Machine-learning estimates, not calculations

Formula & Method & Remark & Work of separation [J/m²] \\
\hline
Cmcm Sr3Sn2O7(100) on I-42m Cu2ZnSiTe4(001) & estimated r2SCAN+rVV10 & - & 0.82 \\
P63/mmc Ti(10-10) on Pm-3m PaIr3(100) & estimated r2SCAN+rVV10 & - & 6.43 \\
P4₂/mnm ZnSb₂O₆(100)/I4/mmm Ca₄P₂O(001) interface & estimated r2SCAN+rVV10 & - & 1.78 \\
P6₃/mmc Pt₂Si₃(0001)/R3̄m KTbS₂(0001) interface & estimated r2SCAN+rVV10 & this method failed a lab check: work of separation & 0.5 \\
P4/mmm K₂PdCl₄(001)/Fm3̄m LiF(100) interface & estimated r2SCAN+rVV10 & - & 0.18 \\
Pnma HfSi(001)/R3̄c AlF₃(112̄0) interface & estimated r2SCAN+rVV10 & this method failed a lab check: work of separation & 0.74 \\
Pm3̄m HfRu(110)/I4/mcm V₅Si₃(100) interface & estimated r2SCAN+rVV10 & - & 4.29 \\
P6₂22 NbSi₂(101̄0)/Im3̄ IrSb₃(110) interface & estimated r2SCAN+rVV10 & this method failed a lab check: work of separation & 2.69 \\
Cmcm TiSi₂(021)/Im3̄m V(100) interface & estimated r2SCAN+rVV10 & - & 4.36 \\
P4₂/mnm IrO₂(100)/Cmcm AgCuS(001) interface & estimated r2SCAN+rVV10 & this method failed a lab check: work of separation & 1.57 \\
Pnma NiSi(011)/R3̄m Sr₂NI(101̄1) interface & estimated r2SCAN+rVV10 & this method failed a lab check: work of separation & 0.77 \\
Fm3̄m ZrB₁₂(100)/I4/mmm Ba₄Sb₂O(001) interface & estimated r2SCAN+rVV10 & this method failed a lab check: work of separation & 1.56 \\
Pnma Cs2S(100) on Pna21 MgGeN2(010) & estimated r2SCAN+rVV10 & - & 0.51 \\
Pm3̄m CoAl(111)/Fm3̄m BaTe(100) interface & estimated r2SCAN+rVV10 & this method failed a lab check: work of separation & 1.38 \\
TiN(001) on MgAl2O4(001) (spinel structure) & estimated r2SCAN+rVV10 & this method failed a lab check: a work of adhesion's change between two substrates & 2.21 \\
Fd-3m Pd13Te3(111) on R-3m TlSbTe2(01-12) & estimated r2SCAN+rVV10 & this method failed a lab check: work of separation & 2.12 \\
Cmcm ScGe(001) on Fm-3m ZrB12(110) & estimated r2SCAN+rVV10 & - & 2.9 \\
I4̄2m Cu₂CdSiTe₄(110)/R3̄c AlF₃(112̄0) interface & estimated r2SCAN+rVV10 & - & 0.24 \\
P-3m1 Sc2C(01-11) on P63/mmc Hf(0001) & estimated r2SCAN+rVV10 & - & 3.04 \\
Im3̄m Ta(110)/Pm3̄m ScRh₃(111) interface & estimated r2SCAN+rVV10 & - & 5.13 \\
P6₂22 TaGe₂(0001)/P2₁/c As₂Se₃(010) interface & estimated r2SCAN+rVV10 & this method failed a lab check: work of separation & 0.97 \\
Im3̄m V(100)/R3̄m HgIn(101̄4) interface & estimated r2SCAN+rVV10 & - & 2.7 \\
interface between Au(001) and BaO(110) & estimated r2SCAN+rVV10 & this method failed a lab check: a work of adhesion's change between two substrates & 1.04 \\
interface between Ba(110) and TaC(110) & estimated r2SCAN+rVV10 & this method has passed no lab check, and failed one on pairs that react & 2.56 \\